Crystal, Symmetry, Case, Method, Remark, (0/1-) charge transition level above the VBM [eV]
RbAgTe, #139, point defect Te_i, ML-DD-RSH-CAM, further charges may be stable, 1.61
Ag2ZnSiSe4, #82, point defect N_Se, ML-DD-RSH-CAM, further charges may be stable, 0.34